Surrogate-model predictions

[surrogate HSE06] zinc-blende GaAs, 1NN complex of W at a site normally held by Ga with S on the As sublattice: complex binding energy for total charge +2 = 0.01 eV